Estimates, from a fitted model

Columns: ML-estimated highest phonon frequency [wavenumbers]; ML-estimated formation enthalpy [eV/atom]; ML-estimated average volume per atom [Å³]; ML-estimated volume modulus [GPa]; ML-estimated characteristic Debye temperature [kelvin]
CaMn0.94Fe0.06SiO4 is 972 -3.01 12.33 116 554
Sr4Si4Hg2P2O19 is 1173 -2.85 13.15 96 413
Zn0.01Mg0.99Ti2O5 is 790 -3.26 11.41 166 674
Ba2Ca2Sc2WO10 is 800 -3.32 13.80 125 439
InP0.4Sb0.6 is 310 -0.21 30.4 57 231
MnCd2Cr6Mg3O15 is 688 -2.40 10.84 191 538
Rb3SrTa3Ge9O28 is 977 -2.33 15.77 73 367
Ni3Te0.4W0.6O6 is 779 -1.50 10.35 175 496